Machine-learning estimates for possibly hypothetical materials (not calculations)

With ML-r²SCAN+rVV10, we obtain for amorphous Hf91Al9 oxynitride with 25% N (remark: a learned potential made the glass) an E of 162 GPa.